According to an ML model of the study of a defect (r2SCAN, against HSE06's band edges), the C_O defect in BiWSbO6 (Pca21) (remark: further charges may be stable) has a defect's formation energy in mid-gap, under the growth that favours it of 3.9 eV.
According to ML-r2SCAN meta-GGA, ThSc2Ag (Cmcm) has a formation energy of -0.1 eV per atom.
At the ML-r2SCAN with HSE06's shift level, amorphous Si33Ba23Al23Zr21 oxide (remark: a learned potential made the glass; this method failed a lab check) shows an estimated Tauc gap of 5.7 eV.
At the ML-r2SCAN meta-GGA level, SrLaZn2Si2 (P-3m1) shows a bulk modulus of 66 GPa.
According to ML-HSE06 hybrid DFT, NaNpBr5 (C2/c) has an estimated band gap of 2.7 eV.
At the ML-r2SCAN+rVV10 level, a dilute Cu solute in C (P63/mmc) shows a heat of solution from its element of 6.9 eV.
According to ML-r2SCAN meta-GGA, a (061)-oriented N3SnO surface (Cmcm) has a surface energy of 0.2 J/m².
At the ML-r2SCAN meta-GGA level, Nd2Gd2GaBr3N4 (I4/mcm) shows an electron effective mass of 1.2 electron masses.